{"compound": "amorphous Si₀.₃₄La₀.₂₉Na₀.₂₁Ti₀.₁₆OxNy (N/(N+O) = 0.08)", "method": "ML-r2SCAN+rVV10", "remark": "a learned potential made the glass", "Young's modulus [GPa]": 75}
{"compound": "amorphous Pb93Al7 oxide", "method": "ML-r2SCAN+rVV10", "remark": "a learned potential made the glass", "Young's modulus [GPa]": 31}